Estimates for ideal, clean interfaces

compound & functional & remark & work of separation [J/m²] \\
\hline
Pt(001) on W5Si3(101) (W5Si3 structure) & ML-estimated r2SCAN+rVV10 & this method has passed no lab check, and failed one on pairs that react & 4.86 \\